{"compound": "La4Si4I3", "space_group": "P4/mmm", "system": "(001) surface plane", "method": "an ML model of the study of adsorption in HSE06+D4 (starting from r²SCAN's structures)", "energy of adsorption of chlorine from D4-corrected HSE06 [eV]": -0.83}
{"compound": "Ga7Zn5VTi2", "space_group": "P63/mmc", "system": "(10-11) surface plane", "method": "ML-DFT (r2SCAN)", "H adsorption energy (r2SCAN) [eV]": -0.38}
{"compound": "Zr2Pd9Sb", "space_group": "P4/mmm", "system": "(111) surface", "method": "an ML model of the study of adsorption in HSE06 (starting from r²SCAN's structures)", "HSE06 ΔE_ads(N) [eV]": 0.25}
{"compound": "Ga2La5Ge5", "space_group": "C2/m", "system": "(010) surface plane", "method": "ML-RPBE", "ΔE_C (RPBE) [eV]": 2.61}